Task: estimate the ML-r2SCAN meta-GGA result for Tl$_{4}$Re$_{3}$TcO$_{16}$ [#63] (remark: without LO-TO splitting).
Answer: highest zone-center phonon 1000 cm⁻¹

Task: estimate the ML-r2SCAN meta-GGA result for Mn$_{7}$Zn$_{21}$Ni$_{28}$P$_{3}$W$_{2}$ [#65] (remark: without LO-TO splitting).
Answer: highest zone-center phonon 356 cm⁻¹

Q: What does ML-r²SCAN+U give for iron oxyfluoride (FeOF) [#31] (remark: without LO-TO splitting)?
A: The highest zone-center phonon is 728 cm⁻¹.

Task: estimate the ML-r²SCAN+rVV10 result for BaSrHgSb [#216] (remark: without LO-TO splitting).
Answer: highest zone-center phonon 111 cm⁻¹

Task: estimate the ML-HSE06 hybrid DFT result for Lu4Sc4GaRh7O24 [P-1] (remark: without LO-TO splitting).
Answer: highest zone-center phonon 699 cm⁻¹

Q: What does ML-HSE06 hybrid DFT give for Sr$_{2}$Ti$_{7}$O$_{16}$ [#148] (remark: without LO-TO splitting)?
A: The highest zone-center phonon is 826 cm⁻¹.

Q: What does ML-r2SCAN meta-GGA give for CaIn$_{2}$P$_{2}$ [#194] (remark: without LO-TO splitting)?
A: The highest zone-center phonon is 297 cm⁻¹.

Task: estimate the ML-r2SCAN meta-GGA result for HoTaB$_{4}$ [#191] (remark: without LO-TO splitting).
Answer: highest zone-center phonon 804 cm⁻¹

Task: estimate the ML-r2SCAN meta-GGA result for B-type thulium oxide (remark: without LO-TO splitting).
Answer: highest zone-center phonon 631 cm⁻¹

Q: What does ML-r2SCAN meta-GGA give for tetragonal PrIr2Ge2 [I4/mmm] (remark: without LO-TO splitting)?
A: The highest zone-center phonon is 261 cm⁻¹.

Q: What does ML-r2SCAN meta-GGA give for PbTi$_{7}$Si$_{16}$O$_{48}$ [#15] (remark: without LO-TO splitting)?
A: The highest zone-center phonon is 1226 cm⁻¹.

Q: What does ML-r²SCAN+rVV10 give for Mg2Al2OS4 [P-3m1] (remark: without LO-TO splitting)?
A: The highest zone-center phonon is 769 cm⁻¹.

Q: What does ML-r²SCAN+rVV10 give for VWReSe$_{3}$S$_{3}$ [#173] (remark: without LO-TO splitting)?
A: The highest zone-center phonon is 446 cm⁻¹.

Q: What does ML-r²SCAN+rVV10 give for CaMg$_{3}$Ag$_{4}$Sb$_{3}$P [#173] (remark: without LO-TO splitting)?
A: The highest zone-center phonon is 308 cm⁻¹.

Q: What does ML-r²SCAN+rVV10 give for CsLuBeSe$_{3}$ [#63] (remark: without LO-TO splitting)?
A: The highest zone-center phonon is 507 cm⁻¹.

Task: estimate the ML-r2SCAN meta-GGA result for barium orthoplumbate (Ba$_{2}$PbO$_{4}$) [#139] (remark: without LO-TO splitting).
Answer: highest zone-center phonon 541 cm⁻¹